Within ML-DFT-PBEsol, SnCd3Zn5Al3 [No. 160] is found to have an estimated band gap Eg of 0.00 eV. PdSn2Fe5Sc8 [No. 8] was studied in ML-DFT (r2SCAN), where its estimated band gap Eg equals 0.00 eV. Within ML-DFT (r2SCAN), InLi3O3 [No. 163] is found to have an estimated band gap Eg of 3.68 eV. BaV2SnTe4 [Ama2] was studied in ML-r2SCAN+rVV10, where its estimated band gap Eg equals 0.51 eV. BiAg2F2 [No. 10] was studied in ML-DFT (r2SCAN), where its estimated band gap Eg equals 0.00 eV. Within ML-r2SCAN+rVV10, Ac4N2SeS2 [No. 12] is found to have an estimated band gap Eg of 1.20 eV. Within ML-r2SCAN+rVV10, LiLuGeO4·H2O [Pna21] is found to have an estimated band gap Eg of 4.63 eV. Pd2ScSe3 [P-3m1] was studied in ML-DFT (r2SCAN), where its estimated band gap Eg equals 0.00 eV. Ca5Y4Te8PbSe4 [No. 9] was studied in ML-r2SCAN+rVV10, where its estimated band gap Eg equals 1.71 eV. Within ML-r2SCAN+rVV10, Mn2AgK3Cl9 [No. 164] is found to have an estimated band gap Eg of 0.00 eV. Within ML-DFT (r2SCAN), Sn5Pd4 [No. 139] is found to have an estimated band gap Eg of 0.00 eV. Bi2Ta3S6 [P63/mcm] was studied in ML-optB88-vdW, where its estimated band gap Eg equals 0.00 eV.